Machine-learning estimates, not calculations

| Formula | Functional | Remark | Work of separation [J/m²] |
|---|---|---|---|
| NiAs-type RhTe(10-10)/hexagonal NbSi2(10-10) stack | ML-r2SCAN+rVV10 | - | 2.11 |
| monoclinic Ni3Sn4(001)/orthorhombic CaAg(111) stack | ML-r2SCAN+rVV10 | - | 1.81 |
| P4/mbm Ta3B2(111) on P-4m2 Si3Ge(210) [diamond structure (310)] | ML-r2SCAN+rVV10 | this method failed a lab check: work of separation | 3.74 |
| I4/mmm In(101) on P4/nmm PbClF(001) | ML-r2SCAN+rVV10 | this method failed a lab check: work of separation | 0.27 |